# Properties predicted by machine learning

With ML-r2SCAN+rVV10, we obtain for the 1L arsenene/Re(0001) interface a unrelaxed work of separation of 1.74 J/m². Calculations on monolayer MoTe2 on Al(100) with ML-r2SCAN+rVV10 yield a unrelaxed work of separation of 0.41 J/m². Calculations on the 1L BiOCl/TaN(100) interface with ML-r2SCAN+rVV10 yield a unrelaxed work of separation of 1.20 J/m². With ML-r2SCAN+rVV10, we obtain for the 1L BiOI/RuO2(110) interface a unrelaxed work of separation of 0.39 J/m². With ML-r2SCAN+rVV10, we obtain for the 1L WSSe (Se side down)/Y(0001) interface a unrelaxed work of separation of 1.45 J/m². Calculations on the 1L GeS/TiN(100) interface with ML-r2SCAN+rVV10 yield a unrelaxed work of separation of 0.81 J/m². With ML-r2SCAN+rVV10, we obtain for monolayer ZrSe2 on Tl(0001) a unrelaxed work of separation of 0.62 J/m². Calculations on the 1L InSe/PdTe2 interface with ML-r2SCAN+rVV10 yield a unrelaxed work of separation of 0.28 J/m². Calculations on monolayer SnSe on CoSi2(110) with ML-r2SCAN+rVV10 yield a unrelaxed work of separation of 1.60 J/m². With ML-r2SCAN+rVV10, we obtain for the 1L ZrSe3/Cd(10-10) interface a unrelaxed work of separation of 0.72 J/m². Calculations on the 1L Bi2Se3/Bi(01-12) interface with ML-r2SCAN+rVV10 yield a unrelaxed work of separation of 0.35 J/m². With ML-r2SCAN+rVV10, we obtain for the 1L MoSSe (S side down)/Cd(10-10) interface a unrelaxed work of separation of 0.47 J/m². Calculations on the 1L Sb2Te3/NiSi2(111) interface with ML-r2SCAN+rVV10 yield a unrelaxed work of separation of 0.59 J/m². With ML-r2SCAN+rVV10, we obtain for the 1L phosphorene/Al(110) interface a unrelaxed work of separation of 0.93 J/m². Calculations on the 1L PtS2/TaN(110) interface with ML-r2SCAN+rVV10 yield a unrelaxed work of separation of 4.00 J/m². Calculations on the 1L α-In2Se3 (tetrahedral In down)/Nb(110) interface with ML-r2SCAN+rVV10 yield a unrelaxed work of separation of 5.50 J/m². Calculations on monolayer WSSe (Se side down) on VTe2 with ML-r2SCAN+rVV10 yield a unrelaxed work of separation of 0.29 J/m². With ML-r2SCAN+rVV10, we obtain for the 1L arsenene/ZrN(100) interface a unrelaxed work of separation of 1.34 J/m². Calculations on monolayer MoSSe (Se side down) on Cd(10-10) with ML-r2SCAN+rVV10 yield a unrelaxed work of separation of 0.43 J/m². With ML-r2SCAN+rVV10, we obtain for the 1L PbI2/Nb(110) interface a unrelaxed work of separation of 2.29 J/m². Calculations on the 1L HfSe2/TiN(100) interface with ML-r2SCAN+rVV10 yield a unrelaxed work of separation of 0.90 J/m². With ML-r2SCAN+rVV10, we obtain for the 1L ZrNCl/Sb(01-12) interface a unrelaxed work of separation of 0.27 J/m². Calculations on the 1L MoSe2/RuO2(110) interface with ML-r2SCAN+rVV10 yield a unrelaxed work of separation of 0.42 J/m². Calculations on the 1L α-In2Se3 (octahedral In down)/Pb(111) interface with ML-r2SCAN+rVV10 yield a unrelaxed work of separation of 0.52 J/m².